Output of a DFT surrogate for real and hypothetical materials:

ML-r2SCAN+rVV10 run on La(111) on TiC(001) (rock salt structure) (remark: this method failed a lab check) finished: work of separation = 2.4 J/m²
ML-r2SCAN+rVV10 with HSE06 band edges run on interface between Pd (111) and BaO-terminated BaZrO3 (001) (cubic perovskite type) finished: electron barrier = 2.5 eV
ML-DFT-HSE06 run on (010) Al8Sr3Ge9C6 surface (P21/c), from the bulk band edges finished: ionization energy = 4.1 eV
ML-r2SCAN with HSE06 band edges run on Mn2CaO3 (Pnma), O interstitial (O_i), growth conditions giving the lowest defect formation energy (remark: further charges may be stable) finished: formation energy with Fermi level in mid gap = 1.3 eV
ML-DFT-r2SCAN run on a-Sr0.36Hf0.28Al0.23Ti0.13O1.525 (remark: a learned potential made the glass) finished: static dielectric constant = 14
ML-r2SCAN+rVV10 with HSE06 band edges run on NbS2/1L-GaSe (remark: this method failed a lab check) finished: electron barrier = 2.5 eV
ML-DFT-HSE06 run on Be2TeSe (I-42d), Te-site vacancy (VTe) (remark: further charges may be stable) finished: transition level above valence band (0/-1) = 2.4 eV
ML-DFT-r2SCAN run on (11-2) CaLi2PN3 surface (C2/c) finished: surface energy = 1.0 J/m²
ML-DFT-r2SCAN run on Pd3IrNi4 (I4/mmm) finished: phonon-limited resistivity at 300 K = 9 μΩ cm
ML-HSEsol run on Ag2GeO3 (P212121) finished: estimated band gap = 1.4 eV
ML-r2SCAN+rVV10 run on Sc4Mg3YBa2N8 (P-6m2) finished: shear modulus = 80 GPa
ML-r2SCAN+rVV10 run on trigonal HfSe2 (0001)/cubic BaZrO3 (100) stack (remark: this method failed a lab check) finished: work of separation = 0.4 J/m²